Surrogate-model predictions

## tetragonal CoPt(001) deposited on orthorhombic IrGe(101)
ML-predicted r2SCAN+rVV10 results
work of separation: 3.72 J/m²

## cubic Si(110) deposited on cubic Ca3SnO(110)
ML-predicted r2SCAN+rVV10 results
work of separation: 1.68 J/m²

## cubic GaSb(100) deposited on tetragonal SrS2(112)
ML-predicted r2SCAN+rVV10 results
work of separation: 0.67 J/m²

## P6/mmm YSi2(10-10) on Fm-3m Ag(111)
ML-predicted r2SCAN+rVV10 results
work of separation: 1.76 J/m²

## body-centered cubic W(110) deposited on trigonal CaMg2N2(0001)
ML-predicted r2SCAN+rVV10 results
remark: this method failed a lab check: work of separation
work of separation: 1.31 J/m²

## tetragonal BaZrN2(001) deposited on half-Heusler LiAlSi(100)
ML-predicted r2SCAN+rVV10 results
work of separation: 2.09 J/m²

## orthorhombic K2Se3(110) deposited on m-LaVO4(001)
ML-predicted r2SCAN+rVV10 results
work of separation: 0.55 J/m²

## tetragonal Pt2Si(100) deposited on cubic IrP3(110)
ML-predicted r2SCAN+rVV10 results
remark: this method failed a lab check: work of separation
work of separation: 2.31 J/m²